{"compound": "IrNaO2", "space_group": "R-3m, No. 166", "method": "ML-r²SCAN", "mean electron mass [electron masses]": 0.82}